However they are worded, all statements below give machine-learned estimates of the named method's results, not calculations or measurements. Some random noise has been added.

Within the ML-r2SCAN approximation, the interface segregation energy (lowest-energy interface site minus semiconductor bulk site) for the O_i defect located at the Si(110)/FeCo2Si boundary (remark: an idealized interface) takes the value about -0.5 eV.
Based on ML-r2SCAN, the segregation energy per dopant atom for a single Se atom replacing Si at the junction of Pd2Ge and Si(111) (remark: an idealized interface) is estimated at -1.65 eV.
For one Li atom in an interstitial position at the interface of Si(110) with an overlayer of Ni3Ge (remark: an idealized interface), the minimum segregation energy (interface minus semiconductor interior, at the most favourable site) expected from ML-r2SCAN is -0.41 eV.
The segregation energy (minimum dopant energy over interface sites minus its energy within the semiconductor) for a substitutional Zn atom at the interface of ZrSi on Si(110) (remark: an idealized interface), according to ML-r2SCAN, is about -1.88 eV.
Question: For interstitial Pd at the plane of contact between amorphous Al0.6Si0.4O1.7 and Si(001) (remark: an idealized interface; a learned potential made the glass), what is the interface segregation energy (lowest-energy interface site minus semiconductor bulk site) in ML-r2SCAN? Answer: -0.12 eV.
